Surrogate-model predictions

compound & functional & remark & work of separation [J/m²] \\
\hline
P-6m2 NbN(10-10) on P-62m TaN(10-11) & ML-predicted r2SCAN+rVV10 & - & 2.08 \\
film of fcc Ag(100) on rhombohedral BaTiF$_{6}$(01$\bar{1}$2) & ML-predicted r2SCAN+rVV10 & this method failed a lab check: work of separation & 0.42 \\
film of fcc Cu(100) on cubic TbNiSb(110) & ML-predicted r2SCAN+rVV10 & this method failed a lab check: work of separation & 2.37 \\
film of hexagonal Ru(0001) on hexagonal VB$_{2}$(10$\bar{1}$1) & ML-predicted r2SCAN+rVV10 & - & 4.15 \\